At the ML-DD-RSH-CAM level, O vacancy in Rb2TeO3 (P-3) (remark: further charges may be stable) shows a transition level above valence band (0/-1) of 6.02 eV.